Task: estimate the ML-r²SCAN+rVV10 result for ordered AlSb₀.₂₅As₀.₇₅ [P-43m].
Answer: shear modulus 41 GPa

Task: estimate the ML-DFT-r2SCAN result for Ge₁₁MnTaY₆ [I4/mcm].
Answer: predicted band gap 0.0 eV

Q: What does ML-DFT-r2SCAN give for the (01-12) surface plane of Al₃Ge₁₀N₁₈Ta [P3₁21]?
A: The ionization potential is 5.5 eV.

Task: estimate the ML-DFT-r2SCAN result for BrCuHO [P2₁/c].
Answer: formation energy -0.7 eV/atom

Q: What does ML-r²SCAN+rVV10 give for the P6/mmm NbB₂(11-20)/C2/m Ni₃Sn₄(20-1) interface (remark: this method failed a lab check)?
A: The work of separation is 2.7 J/m².

Q: What does ML-r²SCAN+rVV10 give for H₅KSn₂ [I4/mcm]?
A: The formation energy is -0.1 eV/atom.

Q: What does an ML model of the study of a defect (r²SCAN, against HSE06's band edges) give for the Laᵢ defect in stannic oxide [P4₂/mnm] (remark: further charges may be stable)?
A: The defect's formation energy in mid-gap, under the growth that favours it is 3.0 eV.

Q: What does ML-DFT-r2SCAN give for Gd₂GeN₄Sr [Cmcm]?
A: The hole mass is 1.3 m_e.

Q: What does ML-DFT-r2SCAN give for amorphous Sn52Mg32Hf10In6 oxide (remark: a learned potential made the glass)?
A: The static dielectric constant is 14.

Q: What does ML-DFT-r2SCAN give for non-crystalline Si₀.₆₆Al₀.₃₄O₀.₉₂N₀.₆₁ (remark: a learned potential made the glass)?
A: The formation energy is -2.2 eV/atom.

Q: What does ML-DFT-r2SCAN give for VFeSnGa [I-4m2]?
A: The plasma frequency is 3.1 eV.

Q: What does ML-PBEsol+U, on the structure from r²SCAN+rVV10 give for K₂Te₂Zn [P-4m2]?
A: The electronic permittivity is 5.6.

Task: estimate the ML-r²SCAN with HSE06 band edges result for RhPb on top of ZnO(000-1) (remark: this method failed a lab check).
Answer: electron barrier 0.8 eV

Q: What does ML-DFT-r2SCAN give for the (102) surface plane of CaCd₂O₈P₂ [P1]?
A: The surface energy is 0.6 J/m2.

Q: What does ML-DFT-r2SCAN give for the (130) surface plane of Al₂MoO₆ [Pbcm]?
A: The ionization potential is 7.7 eV.

Task: estimate the ML-DFT-r2SCAN result for non-crystalline Y₂O₃–SiO₂ (66.7 mol% Y₂O₃, 33.3 mol% SiO₂) (remark: a learned potential made the glass).
Answer: static dielectric constant 16

Q: What does ML-r²SCAN+rVV10 give for the Sb(01-12)–1L PbI₂ interface?
A: The unrelaxed work of separation is 0.2 J/m².

Task: estimate the ML-DFT-HSE06 result for As₄B₆CaO₄ [Pbcn].
Answer: formation energy -1.4 eV/atom

Task: estimate the ML-DFT-r2SCAN result for the (221) surface plane of GaHf₃N [Pm-3m].
Answer: surface energy 1.7 J/m2

Q: What does ML-DFT-PBEsol give for Ag3Ta7O19 [P63/m]?
A: The bulk modulus is 191 GPa.

Q: What does ML-DFT-r2SCAN give for B₆C₂Li₂N₆Zn₃ [Pna2₁]?
A: The bulk modulus is 158 GPa.

Task: estimate the ML-r²SCAN+rVV10 result for non-crystalline MgO–Nb₂O₅–P₂O₅ (71.8 mol% MgO, 20.5 mol% Nb₂O₅, 7.7 mol% P₂O₅) (remark: a learned potential made the glass).
Answer: density 3.8 g/cm³

Q: What does ML-r²SCAN+rVV10 give for non-crystalline Hf₄₅C₂₅H₃₀ (at.%, ρ = 2.087 g/cm³) (remark: a learned potential made the glass)?
A: The Young's modulus is 156 GPa.

Q: What does ML-r²SCAN with HSE06 band edges give for As on Se's site in LiGeSe2 [P-1] (remark: further charges may be stable)?
A: The transition level above valence band (0/-1) is 0.9 eV.

Task: estimate the ML-DFT-HSE06 result for CaGe₆Nb₃O₂₄Ti₂ [C2/m].
Answer: predicted band gap 0.6 eV

Task: estimate the ML-r²SCAN+rVV10 with HSE06 band edges result for the La_Hg defect in ordered Mg₀.₄Hg₀.₆Se [I-4m2] (remark: further charges may be stable).
Answer: transition level above valence band (+1/0) 1.0 eV

Task: estimate the ML-RPBE result for the (111) surface plane of copper.
Answer: adsorption energy of C by RPBE 3.8 eV

Q: What does ML-DFT-r2SCAN give for Ag and Ni on each other's sites in Ni2AgS4 [Fd-3m] (charge: 0)?
A: The energy to exchange two nearby atoms is 0.9 eV.

Q: What does ML-r²SCANh give for BeN₄Si₂Sr [I4/mcm]?
A: The electronic permittivity is 4.2.

Task: estimate the ML-r²SCAN+U result for YTiO3 [Pnma].
Answer: electron effective mass 2.5 m_e

Q: What does ML-DFT-HSE06 give for the (001) surface plane of BeCl₄CsLi [P2₁/m] (from the bulk band edges)?
A: The ionization potential is 7.2 eV.

Q: What does ML-HSE06 on a learned potential's paths give for O migration by the vacancy mechanism in BaCa2Nb6O18 [P213] (charge: -2, path: the easiest)?
A: The migration barrier is 0.7 eV.